ML-r²SCAN gives amorphous Ta₀.₄₃Zr₀.₂₃Nb₀.₂Hf₀.₁₄O₂.₃₁ (remark: a learned potential made the glass) a static dielectric constant of 20. ML-r²SCAN predicts that amorphous Bi70Ge25La5 oxide (remark: a learned potential made the glass) has a static dielectric constant of 22. ML-r²SCAN predicts that amorphous W₀.₇₃Si₀.₁₅Ti₀.₁₂O₂.₇₃ (remark: a learned potential made the glass) has a static dielectric constant of 10. ML-r²SCAN predicts that amorphous silicon aluminum oxynitride (Si₀.₅₂Al₀.₄₈O₀.₅₈₉N₀.₇₈₁) (remark: a learned potential made the glass) has a static dielectric constant of 9. ML-r²SCAN predicts that amorphous Hf₀.₄₂Al₀.₃Zr₀.₂₈O₁.₈₅ (remark: a learned potential made the glass) has a static dielectric constant of 18. ML-r²SCAN gives amorphous silicon barium tin aluminum oxynitride (Si₀.₆₇Ba₀.₁₇Sn₀.₀₈Al₀.₀₈O₀.₅₅₁N₀.₈₂₆) (remark: a learned potential made the glass) a static dielectric constant of 10. ML-r²SCAN predicts that amorphous Y₀.₅₇Hf₀.₃₅Al₀.₀₈O₁.₆₈ (remark: a learned potential made the glass) has a static dielectric constant of 18. ML-r²SCAN predicts that amorphous Mg₀.₄₅Te₀.₂₈Si₀.₂₇ (remark: a learned potential made the glass) has a static dielectric constant of 14. ML-r²SCAN predicts that amorphous Se₀.₈₇Ge₀.₁Ga₀.₀₃ (remark: a learned potential made the glass) has a static dielectric constant of 8. ML-r²SCAN gives amorphous N67Sr33 oxynitride with 39% N (remark: a learned potential made the glass) a static dielectric constant of 9. ML-r²SCAN predicts that amorphous Te₀.₄₂Zr₀.₃₃Ge₀.₂₅ (remark: a learned potential made the glass) has a static dielectric constant of 22. ML-r²SCAN predicts that amorphous La₀.₆W₀.₄O₂.₁ (remark: a learned potential made the glass) has a static dielectric constant of 18. ML-r²SCAN predicts that amorphous Zn₀.₆₃Hf₀.₂₄In₀.₀₈Sn₀.₀₅O₁.₃₃ (remark: a learned potential made the glass) has a static dielectric constant of 16. ML-r²SCAN gives amorphous Ta43Sc27Ti20As10 oxide (remark: a learned potential made the glass) a static dielectric constant of 19. ML-r²SCAN gives amorphous Ti₀.₆Y₀.₂Ca₀.₁₆Ta₀.₀₄O₁.₇₆ (remark: a learned potential made the glass) a static dielectric constant of 24. ML-r²SCAN predicts that amorphous Hf₀.₉W₀.₁O₂.₁ (remark: a learned potential made the glass) has a static dielectric constant of 18. ML-r²SCAN gives amorphous Si51Hf43B6 oxynitride with 24% N (remark: a learned potential made the glass) a static dielectric constant of 10. ML-r²SCAN predicts that amorphous Si61Al15Mg13B11 oxynitride with 10% N (remark: a learned potential made the glass) has a static dielectric constant of 5.4. ML-r²SCAN gives amorphous Bi49Al40Sr11 oxide (remark: a learned potential made the glass) a static dielectric constant of 16. ML-r²SCAN gives amorphous aluminum silicon oxynitride (Al₀.₇₇Si₀.₂₃O₁.₂₃₅N₀.₂₅₃) (remark: a learned potential made the glass) a static dielectric constant of 8. ML-r²SCAN gives amorphous S₀.₅₁P₀.₄₉ (remark: a learned potential made the glass) a static dielectric constant of 6.6. ML-r²SCAN predicts that amorphous Hf₀.₄₂Sc₀.₃₁La₀.₂₇O₁.₇₁ (remark: a learned potential made the glass) has a static dielectric constant of 21. ML-r²SCAN predicts that amorphous Zn41Sn37Mg22 oxide (remark: a learned potential made the glass) has a static dielectric constant of 14. ML-r²SCAN gives amorphous Sn67Ga26La7 oxide (remark: a learned potential made the glass) a static dielectric constant of 15. ML-r²SCAN predicts that amorphous Si₀.₄₈Bi₀.₃₂Pb₀.₂O₁.₆₄ (remark: a learned potential made the glass) has a static dielectric constant of 13. ML-r²SCAN gives amorphous Mg₀.₅₂Hf₀.₄₄Nb₀.₀₄O₁.₅ (remark: a learned potential made the glass) a static dielectric constant of 16. ML-r²SCAN gives amorphous Hf56Ti30Nb14 oxide (remark: a learned potential made the glass) a static dielectric constant of 22. ML-r²SCAN predicts that amorphous Se₀.₇Ba₀.₁₆Sb₀.₁Te₀.₀₄ (remark: a learned potential made the glass) has a static dielectric constant of 17. ML-r²SCAN gives amorphous hafnium aluminum oxynitride (Hf₀.₈₇Al₀.₁₃O₁.₅₈₁N₀.₂₃₆) (remark: a learned potential made the glass) a static dielectric constant of 19. ML-r²SCAN predicts that amorphous silicon lanthanum zirconium oxynitride (Si₀.₇₅La₀.₁₈Zr₀.₀₇O₁.₀₅₇N₀.₅₆₉) (remark: a learned potential made the glass) has a static dielectric constant of 10. ML-r²SCAN predicts that amorphous Sn₀.₇₈Ge₀.₁₃Ga₀.₀₉O₁.₉₆ (remark: a learned potential made the glass) has a static dielectric constant of 14. ML-r²SCAN gives amorphous Zr₀.₆₅Sr₀.₂₅Al₀.₁O₁.₇ (remark: a learned potential made the glass) a static dielectric constant of 18.